Approximate values from a learned model for real and hypothetical materials (not simulated directly)

ZrTa3C4 [Pm-3m], neutral C vacancy, C-rich by ML-r2SCAN -> defect formation energy 0.42 eV
Pt₂GaGeSe₈ [C2/m], neutral Se vacancy (V_Se), Se-rich by ML-r2SCAN+D4 -> defect formation energy 0.56 eV
Ba₃MnU₂S₉ [P3̄m1], neutral Mn vacancy (V_Mn), Mn-rich by ML-r2SCAN+rVV10 -> defect formation energy 2.72 eV
Y2AlCr2GaO9 [Pm], neutral O vacancy, O-rich by ML-r2SCAN+U -> defect formation energy 5.61 eV
Na₅HfAs₃ [P2₁/c], neutral As vacancy (V_As), As-rich by ML-r2SCAN -> defect formation energy 3.61 eV
SiSe₂ (silicon diselenide) [I4̄2d], neutral Si vacancy (V_Si), Si-rich by ML-r2SCAN -> defect formation energy 3.58 eV
Sc₄TlC₃ [P6₃/mmc], neutral C vacancy (V_C), C-rich by ML-r2SCAN -> defect formation energy 1.05 eV
KErO2 [P21/c], neutral O vacancy, O-rich by ML-r2SCAN -> defect formation energy 6.87 eV
K₇RbPo₄Se₁₂ [I4₁/a], neutral Se vacancy (V_Se), Se-rich by ML-r2SCAN+rVV10 -> defect formation energy 1.21 eV
PSiSe₃ [R3̄], neutral Se vacancy (V_Se), Se-rich by ML-HSE06+D3 -> defect formation energy 1.46 eV
YB₇C₃N₄ [P6₃/m], neutral N vacancy (V_N), N-rich by ML-r2SCAN -> defect formation energy 6.59 eV
CsCr₂OsO₆ [P312], neutral O vacancy (V_O), O-rich by ML-r2SCAN -> defect formation energy 4.42 eV
Y2O2S [Pnnm], neutral S vacancy, S-rich by ML-r2SCAN -> defect formation energy 5.21 eV
Ti₂P [P3̄m1], neutral P vacancy (V_P), P-rich by ML-r2SCAN -> defect formation energy 4.31 eV
Li₃Tl₃Na₂Lu₂S₁₀ [C2], neutral Na vacancy (V_Na), Na-rich by ML-r2SCAN -> defect formation energy 3.74 eV
BaGaON [P2/m], neutral O vacancy (V_O), O-rich by ML-r2SCAN -> defect formation energy 4.88 eV